Surrogate-model predictions for materials that may not exist (not simulated directly).

Within ML-r²SCAN+rVV10, Sc8GeAs3Se4 (R-3m) is found to have an ωp of 4.18 eV.